Estimates for ideal, clean interfaces

tetragonal YSi2 (001)/β′-NbRu (101)
functional: ML-estimated r2SCAN+rVV10
work of separation W_sep: 3.6 J/m²

chalcopyrite CuInTe2 (001)/tetragonal Cs2HgO2 (001)
functional: ML-estimated r2SCAN+rVV10
work of separation W_sep: 0.4 J/m²

hexagonal NbAu2 (10-11)/hexagonal Co (0001)
functional: ML-estimated r2SCAN+rVV10
work of separation W_sep: 3.9 J/m²

hexagonal Ru2B3 (10-11)/cubic InAs (100)
functional: ML-estimated r2SCAN+rVV10
remark: this method failed a lab check: work of separation
work of separation W_sep: 2.3 J/m²

orthorhombic Nb5B6 (010)/tetragonal NbP (103)
functional: ML-estimated r2SCAN+rVV10
work of separation W_sep: 4.5 J/m²

fcc Pd (111)/η′-Cu6Sn5 (100)
functional: ML-estimated r2SCAN+rVV10
work of separation W_sep: 3.2 J/m²

rutile IrO2 (100)/AuCu3-type TmIn3 (100)
functional: ML-estimated r2SCAN+rVV10
work of separation W_sep: 3.9 J/m²

hexagonal Mg (10-10)/cubic TiW (111) [bcc (111)]
functional: ML-estimated r2SCAN+rVV10
work of separation W_sep: 2.7 J/m²

hexagonal TaSi2 (10-11)/cubic BP (110)
functional: ML-estimated r2SCAN+rVV10
remark: this method failed a lab check: work of separation
work of separation W_sep: 2.4 J/m²

hexagonal Ti (0001)/tetragonal Cu2HgSiTe4 (110)
functional: ML-estimated r2SCAN+rVV10
remark: this method failed a lab check: work of separation
work of separation W_sep: 2.7 J/m²

body-centered tetragonal In (101)/rock-salt KF (100)
functional: ML-estimated r2SCAN+rVV10
remark: this method failed a lab check: work of separation
work of separation W_sep: 0.3 J/m²

rhombohedral LiPb (10-11)/orthorhombic perovskite SrRuO3 (010)
functional: ML-estimated r2SCAN+rVV10
work of separation W_sep: 2.9 J/m²